Properties predicted by machine learning for real and hypothetical materials (not first-principles results):

Within ML-r2SCAN shifted to the HSE06 gap, SrZrV$_2$O$_8$ [C2/m, #12] is found to have an optical absorption edge at 10 μm⁻¹ (direct transitions only) of 5.10 eV.

C$_{11}$H$_{11}$BF$_2$O$_3$S [P-1, #2] was studied in ML-r2SCAN+rVV10 shifted to the HSE06 gap, where its optical absorption edge at 10 μm⁻¹ (direct transitions only) equals 4.06 eV.

AgSeO4 [P-1] was studied in ML-r2SCAN shifted to the HSE06 gap, where its optical absorption edge at 10 μm⁻¹ (direct transitions only) equals 2.17 eV.

Rb$_2$LaPrSe$_4$ [P2/m, #10] was studied in ML-r2SCAN+rVV10 shifted to the HSE06 gap, where its optical absorption edge at 10 μm⁻¹ (direct transitions only) equals 3.39 eV.

Al7Te10 [R32] was studied in ML-r2SCAN+rVV10 shifted to the HSE06 gap, where its optical absorption edge at 10 μm⁻¹ (direct transitions only) equals 2.94 eV.

InGaTe$_3$ [Cmc2$_1$, #36] was studied in ML-r2SCAN+rVV10 shifted to the HSE06 gap, where its optical absorption edge at 10 μm⁻¹ (direct transitions only) equals 1.91 eV.

Cs3Rb9Tl4I16 [I4/mmm] was studied in ML-r2SCAN+rVV10 shifted to the HSE06 gap, where its optical absorption edge at 10 μm⁻¹ (direct transitions only) equals 4.13 eV.

Within ML-r2SCAN+rVV10 shifted to the HSE06 gap, RaSrSiSe$_4$ [P2$_1$/m, #11] is found to have an optical absorption edge at 10 μm⁻¹ (direct transitions only) of 4.09 eV.

MgF2 [Pnma] was studied in ML-r2SCAN shifted to the HSE06 gap, where its optical absorption edge at 10 μm⁻¹ (direct transitions only) equals 10.36 eV.

P$_2$AlS$_2$BrCl$_4$ [C2/c, #15] was studied in ML-r2SCAN shifted to the HSE06 gap + SOC, where its optical absorption edge at 10 μm⁻¹ (direct transitions only) equals 3.69 eV.

C$_{12}$H$_{23}$NSe [P-1, #2] was studied in ML-r2SCAN+rVV10 shifted to the HSE06 gap, where its optical absorption edge at 10 μm⁻¹ (direct transitions only) equals 5.23 eV.

Within ML-r2SCAN+rVV10 shifted to the HSE06 gap, CaPb4Te5 [I4/mmm] is found to have an optical absorption edge at 10 μm⁻¹ (direct transitions only) of 1.69 eV.

C6H14Bi2Br8N2O4S2 [P21] was studied in ML-r2SCAN+rVV10 shifted to the HSE06 gap, where its optical absorption edge at 10 μm⁻¹ (direct transitions only) equals 3.86 eV.

ZrI$_2$ (zirconium diiodide) [P2$_1$/m, #11] was studied in ML-r2SCAN+rVV10 shifted to the HSE06 gap, where its optical absorption edge at 10 μm⁻¹ (direct transitions only) equals 0.85 eV.

Ba6P3Br2Cl [P-3m1] was studied in ML-r2SCAN+rVV10 shifted to the HSE06 gap, where its optical absorption edge at 10 μm⁻¹ (direct transitions only) equals 2.40 eV.

MgIrTlCl$_6$ [P312, #149] was studied in ML-r2SCAN shifted to the HSE06 gap + SOC, where its optical absorption edge at 10 μm⁻¹ (direct transitions only) equals 4.00 eV.

SrCaF$_4$ [R-3m, #166] was studied in ML-r2SCAN shifted to the HSE06 gap, where its optical absorption edge at 10 μm⁻¹ (direct transitions only) equals 9.90 eV.

Within ML-r2SCAN+U shifted to the HSE06 gap, Hf11O14 [P-1] is found to have an optical absorption edge at 10 μm⁻¹ (direct transitions only) of 1.46 eV.

Within ML-r2SCAN shifted to the HSE06 gap, Ba(BH$_4$)$_2$ [Fddd, #70] is found to have an optical absorption edge at 10 μm⁻¹ (direct transitions only) of 6.97 eV.

Sr3MnS5 [I4/mcm] was studied in ML-r2SCAN+rVV10 shifted to the HSE06 gap, where its optical absorption edge at 10 μm⁻¹ (direct transitions only) equals 1.36 eV.

Ba4Nb2O9 [P-3c1] was studied in ML-r2SCAN shifted to the HSE06 gap, where its optical absorption edge at 10 μm⁻¹ (direct transitions only) equals 5.40 eV.

tetragonal FrI2H [#123] was studied in ML-r2SCAN shifted to the HSE06 gap + SOC, where its optical absorption edge at 10 μm⁻¹ (direct transitions only) equals 4.70 eV.

Ca$_5$Sb$_2$O$_2$ [C2/m, #12] was studied in ML-r2SCAN+rVV10 shifted to the HSE06 gap, where its optical absorption edge at 10 μm⁻¹ (direct transitions only) equals 2.34 eV.

BeNiO$_2$ [R-3m, #166] was studied in ML-r2SCAN+U shifted to the HSE06 gap, where its optical absorption edge at 10 μm⁻¹ (direct transitions only) equals 5.71 eV.